A fitted model's guesses (not first-principles results).

1. tetragonal Ca$_4$CdIn$_3$ [I4/mmm]: ML-r2SCAN plasmonic quality factor −ε$_1$/ε$_2$ at 633 nm 0.57
2. tetragonal CaAu$_2$SnAl [P4/nmm]: ML-r2SCAN plasmonic quality factor −ε$_1$/ε$_2$ at 633 nm 0.59
3. rhombohedral CaThAg$_4$Ga$_2$ [R$\bar{3}$m]: ML-r2SCAN plasmonic quality factor −ε$_1$/ε$_2$ at 633 nm 0.59
4. orthorhombic Ba$_2$ScZn$_2$ [Cmmm]: ML-r2SCAN plasmonic quality factor −ε$_1$/ε$_2$ at 633 nm 0.40
5. Ca4La16Zn7Ga4Pd [Cm]: ML-r2SCAN plasmonic quality factor −ε$_1$/ε$_2$ at 633 nm 0.28
6. trigonal Os$_2$FeAl [P$\bar{3}$m1]: ML-r2SCAN plasmonic quality factor −ε$_1$/ε$_2$ at 633 nm 0.08
7. monoclinic Al$_4$Zn$_3$In$_6$GaMoP$_6$ [Cm]: ML-r2SCAN plasmonic quality factor −ε$_1$/ε$_2$ at 633 nm 0.01
8. tetragonal ZrPd$_5$Te [P4/mmm]: ML-r2SCAN plasmonic quality factor −ε$_1$/ε$_2$ at 633 nm 0.05
9. Ba3Ni2Ga2 [Immm]: ML-r2SCAN plasmonic quality factor −ε$_1$/ε$_2$ at 633 nm 0.23
10. Y2Ni4In5 [Fmmm]: ML-r2SCAN plasmonic quality factor −ε$_1$/ε$_2$ at 633 nm 0.06
11. orthorhombic Sr$_3$Mg$_2$Sn$_3$ [Cmcm]: ML-r2SCAN plasmonic quality factor −ε$_1$/ε$_2$ at 633 nm 0.00
12. monoclinic Ca$_2$Ru$_2$Li [C2/c]: ML-r2SCAN plasmonic quality factor −ε$_1$/ε$_2$ at 633 nm 0.05
13. cubic La$_6$Al$_2$O [Fm$\bar{3}$m]: ML-r2SCAN plasmonic quality factor −ε$_1$/ε$_2$ at 633 nm 0.41
14. rhombohedral Sr$_3$Mg$_9$Al$_2$Zn$_2$Ga$_8$ [R$\bar{3}$]: ML-r2SCAN plasmonic quality factor −ε$_1$/ε$_2$ at 633 nm 0.32
15. triclinic Ba$_3$Sc$_4$Al$_4$Zn$_2$Ge$_2$Pd$_{10}$ [P1]: ML-r2SCAN plasmonic quality factor −ε$_1$/ε$_2$ at 633 nm 0.19
16. orthorhombic La$_6$Ni$_2$Au [Immm]: ML-r2SCAN plasmonic quality factor −ε$_1$/ε$_2$ at 633 nm 0.45
17. Sc8AsSe3Te4 [R-3m]: ML-r2SCAN plasmonic quality factor −ε$_1$/ε$_2$ at 633 nm 0.05
18. monoclinic MgCo$_3$Sn$_4$Sb$_4$ [P2$_1$/m]: ML-r2SCAN+rVV10 plasmonic quality factor −ε$_1$/ε$_2$ at 633 nm 0.00
19. monoclinic Mg$_6$Ti$_9$Co$_8$Sn$_5$ [C2/m]: ML-r2SCAN plasmonic quality factor −ε$_1$/ε$_2$ at 633 nm 0.00
20. trigonal MgSn$_2$Pt$_2$Rh$_3$ [P$\bar{3}$1m]: ML-r2SCAN plasmonic quality factor −ε$_1$/ε$_2$ at 633 nm 0.18
21. orthorhombic UAu$_{10}$Rh$_2$ [Pmma]: ML-r2SCAN plasmonic quality factor −ε$_1$/ε$_2$ at 633 nm 0.37
22. hexagonal Hf$_{11}$Ti$_2$Al$_9$Pd$_8$Au$_3$ [P$\bar{6}$2m]: ML-r2SCAN plasmonic quality factor −ε$_1$/ε$_2$ at 633 nm 0.04
23. PtTaMo6 [Amm2]: ML-r2SCAN plasmonic quality factor −ε$_1$/ε$_2$ at 633 nm 0.11
24. rhombohedral La$_2$Ru$_3$Si [R$\bar{3}$m]: ML-r2SCAN plasmonic quality factor −ε$_1$/ε$_2$ at 633 nm 0.16
25. triclinic Au$_5$Ga$_2$In$_2$ [P$\bar{1}$]: ML-r2SCAN plasmonic quality factor −ε$_1$/ε$_2$ at 633 nm 0.87
26. orthorhombic YbRhIn [Pnma]: ML-r2SCAN plasmonic quality factor −ε$_1$/ε$_2$ at 633 nm 0.27
27. monoclinic Y$_6$BiSe$_5$ [C2/m]: ML-r2SCAN+rVV10 plasmonic quality factor −ε$_1$/ε$_2$ at 633 nm 0.47
28. trigonal Zr$_{11}$Bi$_4$C$_2$N$_4$ [P$\bar{3}$m1]: ML-r2SCAN plasmonic quality factor −ε$_1$/ε$_2$ at 633 nm 0.21
29. trigonal Sr$_2$MgRhSn$_6$ [P$\bar{3}$m1]: ML-r2SCAN plasmonic quality factor −ε$_1$/ε$_2$ at 633 nm 0.22
30. Bi6Au5As [Immm]: ML-r2SCAN plasmonic quality factor −ε$_1$/ε$_2$ at 633 nm 1.00
31. rhombohedral Mn$_2$Ti$_3$B$_2$ [R$\bar{3}$m]: ML-r2SCAN plasmonic quality factor −ε$_1$/ε$_2$ at 633 nm 0.00
32. La6CoHg2 [Amm2]: ML-r2SCAN plasmonic quality factor −ε$_1$/ε$_2$ at 633 nm 0.41